Surrogate-model predictions for real and hypothetical materials (not calculations).

[ML-r2SCAN+rVV10 with HSE06 band edges] film of cubic SrTiO3(100) on tetragonal LaCuOS(001): valence offset (film less substrate) = -1.9 eV